Every entry in this file is a machine-learned estimate of what the listed functional would return, not a calculated or measured result. Some random noise has been added.

We report the ML-estimated r2SCAN solute segregation energy (energy with the dopant at its preferred interface site less that with it in the semiconductor) for YC2 (relaxed from COD 1532420) on Ge(111) with one N atom in place of a host Ge atom at the interface (remark: an idealized interface) as about -4.3 eV.
The ML-estimated HSE06 prediction for the full dissociation energy (cost of separating the cluster into a vacancy and individual dopants, all neutral) of a vacant site bordered by four Bi in substitutional positions in silicon is about 6.3 eV.
The ML-estimated r2SCAN number for the interfacial dopant segregation energy of Sb occupying one Si site at the buried interface of HfGe-covered Si(001) (remark: an idealized interface) is -1.0 eV.
Next is Sn substituting for Mo as a nearest neighbour of the Al adatom in monolayer MoSe2, where ML-estimated HSE06 puts the binding energy (separated minus paired, all defects neutral) at about 2.2 eV.
Going by ML-estimated r2SCAN, the minimum segregation energy (interface minus semiconductor interior, at the most favourable site) for an interstitial Co atom at the boundary between Ge(001) and a film of ScSi (CrB type) (remark: an idealized interface) should be -2.38 eV.
The ML-estimated r2SCAN functional places the relaxed work of separation (impurity left on the energetically preferred surface) for the Cu3Au(111)/tetragonal zirconia-type ZrO2(101) junction incorporating C at an areal density of 3.7 nm^-2 (remark: not checked against measurements) at about 0.8 J/m².
Question: For the Ni(001)/MgO(001) (rock salt structure) interface with 1/2 ML of O (remark: this method failed a lab check: a work of adhesion's change between two substrates), what is the relaxed work of separation (cost per unit area of detaching the film, with the impurity on the more favourable face) in ML-estimated r2SCAN+rVV10? Answer: about 1.1 J/m².
We consider the Nb_i defect and a single Zr interstitial on neighbouring sites in InGaZnO4 (P2/m) (remark: all defects neutral), for which the ML-estimated HSE06 defect-defect binding energy is -0.14 eV.
If ML-estimated HSE06 is used for an extra Au atom between lattice sites attached to a vacancy whose nearest neighbours include one P in silicon, the resulting trapping energy (energy released when the neutral cluster binds one more neutral interstitial) is about 5.4 eV.
